## distrontium silicide (100)/SrMg2As2 (10-11) heterointerface
ML-r²SCAN+rVV10 with HSE06 band edges results
valence offset (film less substrate): 0.9 eV

## potassium tetrachloroplatinate (201)/platinum tetrafluoride (110) heterointerface, fit 3
ML-r²SCAN+rVV10 with HSE06 band edges results
valence offset (film less substrate): 1.2 eV

## Cmc21 SrBi2Ta2O9(100) on I4/mmm BaO2(001)
ML-r²SCAN+rVV10 with HSE06 band edges results
valence offset (film less substrate): -1.3 eV

## barium zinc oxysulfide (010)/strontium titanate (110) heterointerface
ML-r²SCAN+rVV10 with HSE06 band edges results
valence offset (film less substrate): 1.0 eV

## I-42d CuBS2(101) on I-4 ZnIn2Se4(100)
ML-r²SCAN+rVV10 with HSE06 band edges results
valence offset (film less substrate): 0.5 eV

## Sr2Sn (100)/GST124 (0001) heterointerface
ML-r²SCAN+rVV10 with HSE06 band edges results
valence offset (film less substrate): 0.4 eV

## trigonal silica (01-11)/lithium sulfide (111) heterointerface
ML-r²SCAN+rVV10 with HSE06 band edges results
valence offset (film less substrate): -3.1 eV

## Ge4As2Te7 (0001)/lithium telluride (111) heterointerface
ML-r²SCAN+rVV10 with HSE06 band edges results
valence offset (film less substrate): 0.3 eV